These calculated values have been blurred a little, so none is exact

formula; space group; system; method; remark; E(3+/2+) - E_VBM [eV]
monoclinic HfO2; P21/c; Cu in an interstitial position next to Ba on the Hf site; approximate HSE; "Ba_Hf–Cu_i(+3) may not be converged; the host may rearrange around Ba_Hf–Cu_i(+3)"; 0.5